# Machine-learning estimates for possibly hypothetical materials (not first-principles results)

When In2TeS4 (Pnna) is calculated with ML-HSE, the static k value is 14.

When amorphous SiO2/HfO2 with an oxide layer of 75% Gd and 25% Eu is calculated with ML-r²SCAN (remark: a learned potential made the glass; this method failed a lab check; the HfO2 is largely crystalline), the ΔVt is -0.45 V.

We ran ML-r2SCAN+rVV10 on Rb7NbAs4 (Pmn21) and found that its CBM effective mass is 2.7 m0.

When N migration by the vacancy mechanism in C8H5NO6 (C2/c) (charge: 3, path: the easiest) is calculated with ML-HSE06 on a learned potential's paths, the migration energy ΔEm is 1.5 eV.

We ran ML-r2SCAN+rVV10 on I4/mmm La2BiO2(101) on C2/c BiO2(100) (remark: this method failed a lab check) and found that its work per unit area to separate the interface into two free surfaces is 2.0 J/m^2.

We ran ML-r2SCAN and r2SCAN+rVV10 on Tl2SeBr6 (P21/c) and found that its static k value is 16.

We ran ML-r2SCAN+rVV10 on Cd(0001) on Ti-ended Ti2AlN(0001) (211 MAX structure) (remark: this method failed a lab check) and found that its reversible work per unit area to separate the interface into two free surfaces is 3.0 J/m^2.

When Pd3Au2Al4 (C2/m) is calculated with ML-r²SCAN (remark: without LO-TO splitting), the maximum zone-center phonon frequency (no LO-TO splitting) is 330 cm⁻¹.